Machine-learning estimates for real and hypothetical materials.

When SrAl₉ZrO₁₈B (space group P6₃) is calculated with ML-r²SCAN, the mh* along c is 4.8 m₀.
When Ag₃TeSe₃Br (space group R3m) is calculated with ML-r²SCAN+rVV10, the mh* along c is 0.86 m₀.
When Ca2Cl3Br (space group P-3m1) is calculated with ML-r²SCAN+rVV10, the mh* along c is 0.89 m₀.
We ran ML-r²SCAN+rVV10 on In₁₀PdS₁₀ (space group Pbam) and found that its mh* along c is 0.81 m₀.
We ran ML-r²SCAN on Y₃O₄Br (space group Cmcm) and found that its mh* along c is 2.94 m₀.
We ran ML-r²SCAN on AlYSr₂Se₅ (space group Cmc2₁) and found that its mh* along c is 1.62 m₀.
We ran ML-r²SCAN on PbLiF₃ (space group R3c) and found that its mh* along c is 5.1 m₀.
When InYSrBr₆ (space group P3̄1c) is calculated with ML-r²SCAN+rVV10, the mh* along c is 0.71 m₀.
When C₂H₆RbO₃PSe (space group P2₁/c) is calculated with ML-r²SCAN+rVV10, the mh* along c is 4.7 m₀.
We ran ML-r²SCAN+rVV10 on K2CdAt2F2 (space group I4/mmm) and found that its mh* along c is 5.9 m₀.
We ran ML-r²SCAN+rVV10 on NbAgRbSe₃ (space group P2₁/m) and found that its mh* along c is 3.0 m₀.
We ran ML-r²SCAN on RaVOF5 (space group Pbcm) and found that its mh* along c is 6.2 m₀.